compound, space group, system, method, remark, acceptor level (0/1-) above E_v [eV]
HfTiSi4O12, P-1, O vacancy, ML-HSE06, further charges may be stable, 4.88